Surrogate-model predictions

formula  symmetry  system  functional  remark  result
α-quartz SiO2  -  S_O substitutional defect and substitutional Li on the Si site on neighbouring sites  ML-HSE06  shallow levels aren't counted  E(+1/0) − E_VBM 2.75 eV
wurtzite ZnO  P63mc  N replacing an O atom next to substitutional P on the O sublattice  ML-HSE06  shallow levels aren't counted  transition level for 0/-1 relative to the VBM 2.1 eV
Si2N2O  Cmc21  As_O-C_Si pair  ML-HSE06  -  binding energy (positive if they attract) (As_O(+1) + C_Si(0) → As_O–C_Si(+1)) 2.06 eV
YF3  Pnma  N migration by the interstitial mechanism, orthorhombic, charge -1  surrogate HSE06  -  migration barrier 0.96 eV